* Hf2BiSbTe2 (P3m1): ML-r2SCAN+rVV10 interband ε2 (2 eV) 14